Surrogate-model predictions

{"compound": "ZrO2", "space_group": "P42/nmc", "system": "diffusing Pd interstitials in charge state +3, tetragonal", "method": "surrogate r2SCAN", "kinetic barrier to long-range diffusion [eV]": 2.43}
{"compound": "hexagonal La2O3", "system": "Ta interstitial with charge +5", "method": "ML-predicted r2SCAN", "migration barrier [eV]": 2.27}
{"compound": "SiC", "space_group": "P63mc", "system": "Y migration by the vacancy mechanism, 4H, on C's site, paired with a vacancy of C, charge +3", "method": "estimated r2SCAN", "migration energy [eV]": 5.42}
{"compound": "BN", "space_group": "F-43m", "system": "interstitial Ru diffusion, zinc-blende, charge 0", "method": "ML-predicted r2SCAN", "migration energy [eV]": 1.75}
{"compound": "ZnTe", "space_group": "F-43m", "system": "Cu migration by the interstitial mechanism, zinc-blende, charge 0", "method": "ML-predicted r2SCAN", "activation energy for migration [eV]": 0.32}
{"compound": "In2O3", "space_group": "Ia-3", "system": "Sb migration by the vacancy mechanism, bixbyite, on In's site, paired with a vacancy of In, charge -1", "method": "surrogate HSE06", "diffusion barrier [eV]": 2.81}
{"compound": "MgO", "space_group": "Fm-3m", "system": "migration of interstitial Pt, rock-salt, charge 0", "method": "estimated HSE06", "long-range migration barrier [eV]": 0.89}
{"compound": "zinc-blende AlAs", "system": "Ru(i)(+1)", "method": "ML-predicted r2SCAN", "migration barrier [eV]": 0.86}
{"compound": "ZnS", "space_group": "F-43m", "system": "migration of interstitial Sb, zinc-blende, charge 0", "method": "surrogate HSE06", "long-range migration barrier [eV]": 0.67}
{"compound": "ZnO", "space_group": "P63mc", "system": "Se atom at an interstitial site in the -2 charge state, wurtzite", "method": "ML-predicted HSE06", "migration barrier [eV]": 1.19}
{"compound": "GaSb", "space_group": "F-43m", "system": "Ta migration by the interstitial mechanism, zinc-blende, charge +2", "method": "ML-estimated HSE06", "hopping barrier for long-range diffusion [eV]": 1.68}
{"compound": "GeO2", "system": "Co in interstitial configuration, q = 0, rutile", "method": "ML-estimated r2SCAN", "long-range migration barrier [eV]": 0.33}
{"compound": "ZnSe", "space_group": "F-43m", "system": "Hf_Zn with a neighbouring V_Zn [0], zinc-blende", "method": "ML-predicted r2SCAN", "energy barrier for diffusion (excluding formation) [eV]": 1.61}
{"compound": "Sc2O3", "space_group": "Ia-3", "system": "vacancy-mediated S diffusion, bixbyite, on O's site, paired with a vacancy of O, charge -2", "method": "ML-estimated r2SCAN", "migration enthalpy [eV]": 3.35}
{"compound": "TiO2", "space_group": "I41/amd", "system": "F migration by the vacancy mechanism, anatase, on O's site, paired with a vacancy of O, charge +3", "method": "ML-predicted r2SCAN", "diffusion barrier [eV]": 1.35}
{"compound": "rhombohedral LaAlO3", "system": "interstitially diffusing Ge, q = +4", "method": "ML-estimated HSE06", "rate-limiting migration barrier [eV]": 1.84}
{"compound": "Ge", "system": "vacancy-mediated Cr_Ge (V_Ge partner) carrying total charge +1, diamond-cubic", "method": "estimated HSE06", "migration enthalpy [eV]": 1.04}
{"compound": "fluorite-type NiSi2", "system": "F on interstitial sites", "method": "ML-predicted r2SCAN", "migration barrier [eV]": 0.71}
{"compound": "GaP", "system": "Pd in interstitial configuration [0], zinc-blende", "method": "ML-predicted r2SCAN", "activation energy for migration [eV]": 0.47}
{"compound": "crystalline InGaZnO4, with Ga and Zn ordered in rows", "system": "Ar(i), q = 0", "method": "ML-estimated HSE06", "migration barrier [eV]": 1.01}
{"compound": "Si", "space_group": "Fd-3m", "system": "Sr_i in the +2 charge state, diamond-cubic", "method": "ML-HSE06", "hopping barrier for long-range diffusion [eV]": 1.57}
{"compound": "Ga2O3", "space_group": "C2/m", "system": "nickel hopping via vacancies, β-phase, on Ga's site, paired with a vacancy of Ga, charge -2", "method": "ML-r2SCAN", "migration enthalpy [eV]": 2.41}
{"compound": "Al2O3", "system": "+2 state of Ge atom at an interstitial site, corundum", "method": "ML-predicted HSE06", "activation energy for migration [eV]": 2.31}